Ge₉Al₂Bi (space group P4/mmm) was studied in ML-r²SCAN, where its ε_2^inter(1.5 eV) equals 28. Within ML-r²SCAN, YRuIn intermetallic (space group P6̄2m) is found to have an ε_2^inter(1.5 eV) of 28. Within ML-r²SCAN, lanthanum vanadium sulfide (LaV₂S₆) (space group C2/m) is found to have an ε_2^inter(1.5 eV) of 5.8. Within ML-r²SCAN, Sr8PdIn2 (space group C2/m) is found to have an ε_2^inter(1.5 eV) of 17. CaIrRu intermetallic (space group P6̄2m) was studied in ML-r²SCAN, where its ε_2^inter(1.5 eV) equals 37. Within ML-r²SCAN, AgAu₃Al₄ intermetallic (space group P4/mmm) is found to have an ε_2^inter(1.5 eV) of 33. Within ML-r²SCAN, barium palladium zinc germanide (Ba₂Pd₃ZnGe₄) (space group P4̄m2) is found to have an ε_2^inter(1.5 eV) of 18. Within ML-r²SCAN, CaAl₂Ga intermetallic (space group Pnma) is found to have an ε_2^inter(1.5 eV) of 26. NCaSi₂ (space group Pmc2₁) was studied in ML-r²SCAN, where its ε_2^inter(1.5 eV) equals 6. CoZn7 (space group P-6m2) was studied in ML-r²SCAN, where its ε_2^inter(1.5 eV) equals 33. Within ML-r²SCAN, Ca₈Pd₃Pt₂ intermetallic (space group Cmmm) is found to have an ε_2^inter(1.5 eV) of 25. SrCu4Ir (space group Cmmm) was studied in ML-r²SCAN, where its ε_2^inter(1.5 eV) equals 27. Within ML-r²SCAN, Ca₂Y₂Al₃Ga₂Pd₃ (space group P1) is found to have an ε_2^inter(1.5 eV) of 23. Mn₃PtRh intermetallic (space group Pm3̄m) was studied in ML-r²SCAN, where its ε_2^inter(1.5 eV) equals 31. Within ML-r²SCAN, Zn₅Ag₄Pt intermetallic (space group P4/mmm) is found to have an ε_2^inter(1.5 eV) of 4.8. Within ML-r2SCAN+rVV10, Sn₃AsTe₂ (space group I4/mmm) is found to have an ε_2^inter(1.5 eV) of 60.